To the reader: each result here is what a machine-learned model estimates the named functional would give, not a calculation or measurement. Some random noise has been added.

System: Nb(110) bonded to LaOCl(001) (matlockite structure) with an amount of B equivalent to 0.22 ML in between (remark: this method failed a lab check: a work of adhesion's change between two substrates); functional: estimated r2SCAN+rVV10; relaxed work of separation: 0.8 J/m2.
The value we adopt for the estimated r2SCAN energy of segregation (dopant at the optimal interface site minus dopant in the semiconductor) of Sb occupying one Si site at the interface between Ga (α-gallium) and Si(110) (remark: an idealized interface) is -1.31 eV.
Question: For Ru(0001) deposited over S at a dose of 7.9e14 cm^-2 on Nb2O5(111) (B-type pentoxide structure) (remark: not checked against measurements), what is the impurity-modified work of separation in estimated r2SCAN? Answer: 0.10 J/m².
We report the estimated HSE06 pairwise binding energy for the first-neighbour pair formed by Cu at a site normally held by Ge and a single Ag interstitial in GeO2 (P42/mnm) (remark: all defects neutral) as 3.7 eV.
With exchange and correlation described by estimated HSE06, the defect-defect binding energy for Cd substituting for Si with a vacancy on the Si sublattice as its nearest neighbour in SiGe, ordered as zinc blende (the real alloy is random) (remark: all defects neutral) is 1.80 eV.
Estimated HSE06 | Si containing P on a host lattice site and a single Ni interstitial as nearest neighbours | pair binding energy (neutral charge states, negative if unbound) | 0.8 eV
For Te substituting for O and the Mg vacancy side by side in MgO (Fm-3m), the pair stabilization energy (energy saved by combining two neutral defects into a neutral complex) expected from estimated HSE06 is 1.8 eV.
For Pt3Sn(111) deposited over F at 8.5 atoms per nm² on quartz-type SiO2(0001) (remark: not checked against measurements), the relaxed separation energy per unit area expected from estimated r2SCAN is about 0.0 J/m².
Property: defect-defect binding energy; system: a pair of adjacent defects in zinc-blende GaSb comprising an interstitial Sc atom and one H atom in place of a host Sb atom (remark: all defects neutral); estimated HSE06 value: 1.7 eV.
For the PtAl2/Ge(001) heterointerface hosting interstitial W (remark: an idealized interface), we find the estimated r2SCAN dopant segregation energy (best interface site relative to the semiconductor interior, negative if the interface is preferred) to be -3.5 eV.
[estimated HSE06] The neutral-pair binding energy for a single Ru adatom directly beside one W atom adsorbed on the sheet in monolayer MoSe2 is about 2.90 eV.
